# Learned estimates of DFT results

crystal & space group & functional & VBM depth below vacuum [eV] \\
\hline
monoclinic LuMo$_3$O$_6$ (20$\bar{7}$) & C2/m, No. 12 & ML-r2SCAN+U+rVV10 & 4.3 \\
orthorhombic Bi$_2$CrO$_6$ (010) & Aea2, No. 41 & ML-r2SCAN+U & 7.1 \\